Estimated by a model fitted to DFT

CuAu-I ordered InGaAs2 (space group P-4m2), Ag replacing a Ga atom paired with a Ni_i interstitial, an ordered alloy; estimated HSE06; pair binding energy for a Fermi level at the valence band's top 0.97 eV
w-AlN, complex of a C atom occupying a N site and Nb on the Al site; ML-estimated HSE06; energy released by the reaction C_N(-1) + Nb_Al(+1) → C_N–Nb_Al(0) 1.17 eV
LiTaO3 (space group R3c), Si on interstitial sites in the 0 charge state, rhombohedral; ML-estimated r2SCAN; migration energy 1.02 eV
Al2O3, 0 state of the interstitial Ta atom, corundum; surrogate r2SCAN; activation energy for migration 2.15 eV
rutile SnO2, P-on-Sn substitution with the Sn-on-O substitution as its nearest neighbour; ML-HSE06; pair binding energy at total charge +3 1.23 eV
quartz-type GeO2, Sr substituting for Ge next to a C_i interstitial; ML-estimated HSE06; defect-pair binding energy for Sr_Ge(-2) + C_i(0) → Sr_Ge–C_i(-2) 1.12 eV
baddeleyite-type HfO2, F_i defect in the first coordination shell of Si at a site normally held by O; ML-HSE06; equilibrium binding energy at the conduction band's bottom 0.22 eV
3C-SiC (space group F-43m), Be_Si-Se_C pair; ML-predicted HSE06 (remark: shallow levels aren't counted); (+1/0) level measured from the valence band maximum 0.2 eV
germanium-I, complex formed by vanadium at a substitutional site and Li at an interstitial site; ML-estimated HSE (remark: shallow levels aren't counted); transition level above valence band (+2/0) 0.07 eV
α-quartz SiO2 (space group P3221), nearest-neighbor pair of Se in place of one O atom and a Hf_Si substitution; estimated HSE06; association energy for Hf_Si(0) + Se_O(+2) → Hf_Si–Se_O(+2) 1.76 eV
diamond cubic Si (space group Fd-3m), Cr at an interstitial site next to a single Sb atom replacing Si; ML-estimated HSE06; binding energy (positive if they attract) (Sb_Si(+1) + Cr_i(0) → Sb_Si–Cr_i(+1)) 0.08 eV
HfZrO4 (space group Pc), In_Zr-H_i complex, an ordered alloy; surrogate HSE06; neutral-state association energy 4.96 eV
wurtzite GaN, Zr interstitial in charge state 0; ML-estimated r2SCAN; kinetic barrier to long-range diffusion 1.67 eV
baddeleyite (ZrO2), Sc_Zr-Mn_i complex; ML-estimated HSE06 (remark: shallow levels aren't counted); transition level below conduction band (+1/0) 2.23 eV
ZnTe (space group F-43m), interstitially diffusing H in the +1 charge state, zinc-blende; ML-estimated HSE06; migration energy 0.5 eV
hexagonal La2O3, nearest-neighbour configuration of Ga at a site normally held by La and P at a site normally held by La; ML-estimated HSE06 (remark: shallow levels aren't counted); E_C − ε(0/-2) 1.03 eV
β-Ga2O3, In replacing a Ga atom paired with Mo at a Ga site; ML-predicted HSE06; pair binding energy for a Fermi level at the host's own trapped hole's level -0.08 eV
zinc-blende InP, interstitially diffusing W in charge state +1; surrogate r2SCAN; migration barrier 1.02 eV
rutile TiO2 (space group P42/mnm), P on the Ti sublattice with substitutional S on the O site as its nearest neighbour; ML-estimated HSE06; binding energy (positive if they attract) (P_Ti(+1) + S_O(+4) → P_Ti–S_O(+5)) 0.91 eV
litharge-type SnO, bromine replacing an oxygen atom paired with substitutional nitrogen on the oxygen sublattice; surrogate HSE06; complex binding energy for total charge 0 0.36 eV
zinc-blende GaAs (space group F-43m), C on As's site next to Nb on Ga's site; ML-estimated HSE06; binding energy of the -1 complex 0.08 eV
Ir, F_int, fcc; estimated r2SCAN; rate-limiting migration barrier 1.65 eV
bulk 2H-WSe2, nearest-neighbor pair of substitutional Si on the W sublattice and a Cd atom occupying a W site; ML-estimated HSE06; binding energy (Fermi level at the valence band's top) 0.61 eV
bulk hexagonal BN, nearest-neighbor pair of In replacing a B atom and substitutional C on the B sublattice; ML-HSE06; binding energy (positive if they attract) (C_B(0) + In_B(0) → C_B–In_B(0)) 0.62 eV
β-Si3N4, oxygen atom occupying a nitrogen site paired with a tellurium atom occupying a nitrogen site; ML-estimated HSE06; neutral-state association energy 2.64 eV
zinc-blende GaP, Nb_Ga-V_P complex; surrogate HSE06 (remark: shallow levels aren't counted); location of ε(-2/-3) above the valence band edge 2.21 eV
rhombohedral LaAlO3 (space group R-3c), Hf on Al's site next to Sr on Al's site; ML-estimated HSE06 (remark: shallow levels aren't counted); location of ε(+2/+1) above the valence band edge 0.53 eV
bixbyite indium(III) oxide, pair made of interstitial vanadium and interstitial hydrogen; ML-estimated HSE06 hybrid DFT (remark: shallow levels aren't counted); (4+/3+) level relative to the valence band maximum 1.64 eV
Pt (space group Fm-3m), I_Pt with a neighbouring V_Pt, fcc; ML-r2SCAN; long-range migration barrier 1.42 eV
SiGe, ordered as zinc blende (the real alloy is random), Na at a Si site paired with substitutional Sn on the Ge sublattice; ML-predicted HSE06; charge-conserving binding energy for Na_Si(-3) + Sn_Ge(0) → Na_Si–Sn_Ge(-3) -0.02 eV